Calculated results with some random noise added

Q: What does approximate HSE06 give for Al on Si's site next to Al on Si's site in zinc-blende SiC?
A: The 0/-1 ionization level above the VBM is -0.34 eV.

Task: estimate the approximate HSE06 result for tungsten in place of one hafnium atom in HfZrO4 (Pc) (an ordered alloy).
Answer: transition level for +1/0 relative to the VBM 3.19 eV

Q: What does approximate HSE06 give for gallium in place of one phosphorus atom in zinc-blende InP (remark: Ga_P(+1) can rearrange into a lower defect)?
A: The +1/0 level relative to the VBM is 0.41 eV.

Task: estimate the approximate HSE06 result for one H atom in an interstitial position paired with the C-on-O substitution at nearest-neighbour distance in monoclinic HfO2 (P21/c).
Answer: transition level above valence band (+3/+1) 2.48 eV

Task: estimate the approximate HSE06 result for F on O's site next to a vacancy of Ge in rutile GeO2 (remark: F_O–v_Ge can rearrange into a lower defect).
Answer: transition level above valence band (-2/-3) 1.95 eV

Task: estimate the approximate HSE06 result for the 1NN complex of a vacant Sr site with Sc substituting for Ti in tetragonal SrTiO3 (I4/mcm) (remark: sensitive to the host's soft mode; the perfect host can distort, which the reference lacks; the host may rearrange around Sc_Ti–v_Sr(0)).
Answer: thermodynamic charge transition level (0/-3) from the valence band 0.91 eV

Task: estimate the approximate HSE06 result for a Fe_Ga substitution next to germanium on the gallium site in wurtzite GaN (P63mc).
Answer: ε(+1/0) referenced to the valence band edge 2.26 eV

Task: estimate the approximate HSE06 result for Si at an In site paired with Ti substituting for In in bixbyite In2O3.
Answer: energy of the +3/+2 transition above the valence band top 0.9 eV

Q: What does approximate HSE06 give for a nearest-neighbor pair of interstitial H and Si in place of one Al atom in α-Al2O3?
A: The thermodynamic charge transition level (+2/0) from the valence band is 4.64 eV.

Task: estimate the approximate HSE06 result for substitutional As on the C sublattice next to an extra, interstitial H atom in C (Fd-3m) (remark: As_C–H_i(+2) is lower with its parts further apart).
Answer: energy of the +2/+1 transition above the valence band top 0.34 eV

Task: estimate the approximate HSE06 result for a complex of indium in place of one zinc atom and a V_O vacancy in wurtzite ZnO.
Answer: +3/+1 level relative to the VBM 0.73 eV

Task: estimate the approximate HSE06 result for the C_O substitutional defect next to Al substituting for Ga in β-Ga2O3.
Answer: energy of the -1/-2 transition above the valence band top 3.81 eV